Surrogate-model predictions

Formula & Space group & System & Theory & Energy barrier for diffusion (excluding formation) [eV] \\
\hline
BN & P63/mmc & interstitial Y atom in charge state +3, hexagonal & ML-predicted r2SCAN & 0.84 \\